Surrogate-model predictions for materials that may not exist.

| crystal | method | remark | result |
|---|---|---|---|
| Ni2P on CdSe(0001) | ML-r2SCAN with HSE06 band edges | this method failed a lab check | electron Schottky barrier 0.0 eV |
| zirconium silicate (100) (I4₁/amd)/GST(0001) (P-3m1) | ML-r2SCAN+rVV10 with HSE06 band edges | - | barrier height for holes going from ZrSiO₄ to Ge₂Sb₂Te₅ -4.2 eV |